Estimated by a model fitted to DFT

{"formula": "monoclinic hafnium oxide", "sg": "P2₁/c", "case": "(S_O–Beᵢ) defect complex", "xc": "ML-predicted HSE06 hybrid DFT", "remark": "shallow levels aren't counted", "transition level above valence band (+8/+6) [eV]": 0.66}
{"formula": "β-silicon carbide", "case": "(B_C–Feᵢ) defect complex", "xc": "ML-HSE06 hybrid DFT", "binding energy (positive if they attract) (between neutral defects) [eV]": 2.41}
{"formula": "theta-alumina", "case": "(B_Al–Be_Al) defect complex", "xc": "estimated HSE06 hybrid DFT", "remark": "shallow levels aren't counted", "transition level above valence band (0/-1) [eV]": 1.48}
{"formula": "beta-Ga2O3", "sg": "C2/m", "case": "C on O's site next to Fe on Ga's site", "xc": "estimated HSE06 hybrid DFT", "binding energy (positive if they attract) (C_O(+3) + Fe_Ga(0) → C_O–Fe_Ga(+3)) [eV]": 0.77}